Learned estimates of DFT results for real and hypothetical materials (not simulated directly):

When CaAg2ZrF8 [Pmn21, orthorhombic] is calculated with ML-DFT-r2SCAN, the distance to the next conduction band is 0.92 eV. We ran ML-r2SCAN+rVV10 on (NF4)(AsF4) [Pbcm, orthorhombic] and found that its distance to the next conduction band is 0.04 eV.